# Estimates from a network trained on simulations for materials that may not exist (not simulated directly)

At the ML-r2SCAN+rVV10 level, Bi1 In1 Se3 (R3m, #160) (at 300 kelvin) shows a k_L (no isotope scattering) of 1.1 W m⁻¹ K⁻¹. According to ML-r2SCAN, aluminium chromate (Al2Cr3O12) (Pbcn, #60) (at 300 kelvin) has a k_L (no isotope scattering) of 2.5 W m⁻¹ K⁻¹. According to ML-r2SCAN, MgZn3O4 (Pmn21) (at 300 K) has a k_L (no isotope scattering) of 29 W m⁻¹ K⁻¹. According to ML-r2SCAN, O4 Pa1 Ti1 (P2, #3) has an isotopically pure average lattice thermal conductivity at room temperature (r2SCAN, BTE) of 6 W m⁻¹ K⁻¹. At the ML-r2SCAN level, Na5WSbS8 (Pm) shows an isotopically pure average lattice thermal conductivity at room temperature (r2SCAN, BTE) of 0.4 W m⁻¹ K⁻¹. According to ML-r2SCAN, Al12 As11 Bi3 Li4 P2 (P2, #3) (temperature: 300) has an isotopically pure average lattice thermal conductivity at room temperature (r2SCAN, BTE) of 7 W m⁻¹ K⁻¹. According to ML-r2SCAN+rVV10, Ga4 S1 Sb4 Zn1 (P1, #1) (at 300 kelvin) has a k_L (no isotope scattering) of 12 W m⁻¹ K⁻¹. According to ML-r2SCAN+U, Ga1 Hf1 Nb1 O6 (I-4, #82) (at 300 kelvin) has a k_L (no isotope scattering) of 5 W m⁻¹ K⁻¹. At the ML-r2SCAN level, Ga1 I1 K2 O6 (Fm-3m, #225) (at 300 kelvin) shows a k_L (no isotope scattering) of 8 W m⁻¹ K⁻¹. According to ML-r2SCAN, Ca1 Ge2 O7 Zr1 (C2, #5) (at 300 kelvin) has a k_L (no isotope scattering) of 2.1 W m⁻¹ K⁻¹. According to ML-r2SCAN, copper metagermanate (CuGeO3) (R-3, #148) (at 300 kelvin) has a k_L (no isotope scattering) of 6 W m⁻¹ K⁻¹. According to ML-r2SCAN+rVV10, ordered Ba0.2Ca0.8Te (I4/mmm, #139) (at 300 kelvin) has a k_L (no isotope scattering) of 5 W m⁻¹ K⁻¹.